Estimated by a model fitted to DFT

Compound & Theory & Remark & Interfacial work of separation [J/m²] \\
\hline
hexagonal MoSe$_2$(0001)/orthorhombic Ge$_2$ON$_2$(100) stack & ML-estimated r²SCAN+rVV10 & - & 0.44 \\
hexagonal NbB$_2$(10-11)/orthorhombic As$_2$SO$_6$(001) stack & ML-estimated r²SCAN+rVV10 & this method failed a lab check: work of separation & 0.73 \\
cubic InP(110)/rhombohedral CsGeI$_3$(11-20) stack & ML-estimated r²SCAN+rVV10 & - & 0.33 \\
C40 NbGe$_2$(10-10)/orthorhombic La$_4$O$_4$Se$_3$(110) stack & ML-estimated r²SCAN+rVV10 & this method failed a lab check: work of separation & 1.69 \\
Sr(111) on TiSi2(010) (C54 structure) & ML-estimated r²SCAN+rVV10 & this method has passed no lab check, and failed one on pairs that react & 1.84 \\
cubic Fe(110)/orthorhombic ZrGe$_2$(010) stack & ML-estimated r²SCAN+rVV10 & - & 3.64 \\
tetragonal CuAu(101)/AlB2-type YSi$_2$(10-10) stack & ML-estimated r²SCAN+rVV10 & - & 2.39 \\
bcc Li(110)/α-Ga(111) stack & ML-estimated r²SCAN+rVV10 & - & 1.84 \\
orthorhombic ScGe(001)/cubic Mo$_3$Si(100) stack & ML-estimated r²SCAN+rVV10 & - & 3.61 \\
trigonal BaMg$_2$As$_2$(0001)/cubic NaCl(110) stack & ML-estimated r²SCAN+rVV10 & - & 0.47 \\
rhombohedral Ni$_3$C(10-14)/cubic YIr$_2$(111) stack & ML-estimated r²SCAN+rVV10 & - & 4.12 \\
bcc Na(100)/monoclinic Nb$_6$C$_5$(021) stack & ML-estimated r²SCAN+rVV10 & - & 1.37 \\
cubic ZrMo$_2$(110)/cubic ScB$_{12}$(100) stack & ML-estimated r²SCAN+rVV10 & - & 5.11 \\
orthorhombic CoAsS(010)/TiO$_2$(112) [I4$_1$/amd] stack & ML-estimated r²SCAN+rVV10 & - & 0.95 \\
SiC(110) [F-43m]/orthorhombic BiVO$_4$(010) stack & ML-estimated r²SCAN+rVV10 & - & 2.23 \\
tetragonal NbAs(001)/rock-salt KI(100) stack & ML-estimated r²SCAN+rVV10 & this method failed a lab check: work of separation & 0.7 \\
I4/mcm W5Si3(110) on Pm-3m CsAu(110) & ML-estimated r²SCAN+rVV10 & this method failed a lab check: work of separation & 1.44 \\
tetragonal BAsO$_4$(100)/cubic BaS(100) stack & ML-estimated r²SCAN+rVV10 & - & 0.48 \\
hexagonal Be(10-11)/bcc Cr(110) stack & ML-estimated r²SCAN+rVV10 & - & 4.08 \\
tetragonal V$_8$N(100)/tetragonal TiAl(001) stack & ML-estimated r²SCAN+rVV10 & - & 4.93 \\
C15 ScNi$_2$(110)/cubic Rb$_2$O(110) stack & ML-estimated r²SCAN+rVV10 & this method failed a lab check: work of separation & 1.81 \\
cubic CoGa(110)/hexagonal MgB$_2$(10-11) stack & ML-estimated r²SCAN+rVV10 & - & 2.63 \\
cubic Co$_2$MnSi(211)/L12 NbIr$_3$(100) stack & ML-estimated r²SCAN+rVV10 & - & 4.99 \\
double perovskite Ca$_3$WO$_6$(010)/tetragonal AgAuF$_4$(110) stack & ML-estimated r²SCAN+rVV10 & - & 1.04 \\
rhombohedral RbHoSe$_2$(0001)/cubic Na$_2$Se(111) stack & ML-estimated r²SCAN+rVV10 & - & 0.5 \\
tetragonal Ta$_3$B$_2$(110)/orthorhombic Si$_2$N$_2$O(010) stack & ML-estimated r²SCAN+rVV10 & this method failed a lab check: work of separation & 2.97 \\
hexagonal HfB$_2$(10-11)/cubic HfO$_2$(110) stack & ML-estimated r²SCAN+rVV10 & this method failed a lab check: work of separation & 2.03 \\
I4/m Nb5Se4(110) on Fm-3m Cs2PtCl6(100) & ML-estimated r²SCAN+rVV10 & this method failed a lab check: work of separation & 0.35 \\
hexagonal Ta$_4$AlC$_3$(0001)/trigonal SrMg$_2$As$_2$(0001) stack & ML-estimated r²SCAN+rVV10 & this method failed a lab check: work of separation & 1.79 \\
tetragonal Ta$_2$Ni(110)/α-MoGe$_2$(001) stack & ML-estimated r²SCAN+rVV10 & - & 4.27 \\
monoclinic Pd$_7$Se$_2$(10-1)/trigonal La$_2$O$_3$(01-11) stack & ML-estimated r²SCAN+rVV10 & this method failed a lab check: work of separation & 1.08 \\
hexagonal V$_2$AlC(0001)/orthorhombic Ag$_5$SbS$_4$(110) stack & ML-estimated r²SCAN+rVV10 & this method failed a lab check: work of separation & 3.22 \\